Machine-learning estimates for materials that may not exist (not first-principles results):

ML-r2SCAN+D4 run on Zr2Ti3Si4 (#14) finished: density = 4.99 g/cm³